Task: estimate the ML-r2SCAN+rVV10 result for the (111) facet of AuYBaSeS2 (Cmcm).
Answer: E_vac − E_VBM 4.67 eV

Task: estimate the ML-r²SCAN result for the (001) facet of BiSbReO6 (P-1).
Answer: E_vac − E_VBM 3.93 eV

Q: What does ML-r²SCAN give for the (01-12) surface of CsTlMgSnO4 (R3)?
A: The E_vac − E_VBM is 4.67 eV.

Q: What does ML-r²SCAN give for the (011) facet of Pt3Cs2Se4 (Fmmm)?
A: The E_vac − E_VBM is 3.84 eV.

Task: estimate the ML-r²SCAN result for the (113) surface of FeAl3Sb4 (P-4m2).
Answer: E_vac − E_VBM 4.89 eV

Task: estimate the ML-r2SCAN+rVV10 result for the (010) surface of Ge2Sn3O10 (Cmm2).
Answer: E_vac − E_VBM 7.82 eV

Q: What does ML-r²SCAN give for the (311) facet of PaInBa2O6 (Fm-3m)?
A: The E_vac − E_VBM is 4.46 eV.

Q: What does ML-r2SCAN+rVV10 give for the (100) facet of pyrite-type osmium diselenide?
A: The E_vac − E_VBM is 5.06 eV.